Machine-learning estimates, not calculations

compound  space group  case  method  remark  result
cubic indium oxide  -  calcium at the indium position paired with lanthanum at the indium position  ML-HSE06  -  E_b (> 0 is attractive) for neutral defects 0.34 eV
hafnium oxide  Pca2₁, No. 29  migration of the N_{O}–Va_{O} pair, polar orthorhombic, singly positive  ML-HSE06  -  migration barrier 1.28 eV
sapphire (alumina)  -  silicon at the aluminum position paired with silicon at the aluminum position  estimated HSE06  shallow levels aren't counted  (2+/0) transition level above the valence band 6.29 eV
quartz (silica)  P3₂21, No. 154  niobium at the silicon position paired with sulfur at the oxygen position  ML-predicted HSE06  -  E_b (> 0 is attractive) for (Nb_{Si}-S_{O})× from Nb_{Si}× + S_{O}× 0.65 eV